- Si3Ge2C2O13 (Pmc21): ML-r²SCAN+rVV10 estimated band gap 4.5 eV
- In0.5Al0.5As0.9375P0.0625/In0.5625Al0.4375As heterojunction grown on AlAs0.875P0.125(001): ML-HSE06 + spin-orbit coupling (remark: this method failed a lab check) barrier height for holes going from In0.5Al0.5As0.9375P0.0625 to In0.5625Al0.4375As -0.1 eV
- Pd2Cu2Rb3KF12 (Pna21): ML-r²SCAN electron effective mass m* 6 mₑ
- ZnIr3La4 (Pmm2): ML-r²SCAN heat of formation -0.7 eV per atom
- Ni12FeGa3MnMg8 (R3): ML-r²SCAN heat of formation -0.2 eV per atom
- ZnMgTe2 (R3m): ML-HSE06 estimated band gap 2.4 eV
- Hg2CdSc2HfS6 (I4/m): ML-r²SCAN electron effective mass m* 0.5 mₑ
- CdGe2PdO7 (Pbca), gallium substitutional on germanium (Ga_Ge): ML-r²SCAN with HSE06 band edges (remark: further charges may be stable) acceptor ionization energy (-/0) 0.9 eV
- AlN/In0.125Ga0.875N on AlN(10−10): ML-HSE06 + spin-orbit coupling (remark: this method failed a lab check) barrier height for electrons going from AlN to In0.125Ga0.875N -1.6 eV
- VSc2ZnO6 (P1): ML-r²SCAN+U and HSE06 static εr 22
- Pt(111) in contact with RuSi(110) (caesium chloride type): ML-r²SCAN+rVV10 (remark: this method failed a lab check) W_sep 4.2 J m-2
- VRh4Pt3 (I4/mmm): ML-r²SCAN intraband plasma frequency 5.1 eV